Estimated by a model fitted to DFT

surrogate r2SCAN+rVV10 gives R-3m BaNiF6(10-10) on Pa-3 MgTe2(100) a separation work of 1 J/m².